Machine-learning estimates, not calculations

the tetragonal Co2B(101)/monoclinic CuAl(10-1) interface was studied in estimated r2SCAN+rVV10, where its work of separation (WoS) equals 4.03 J/m^2.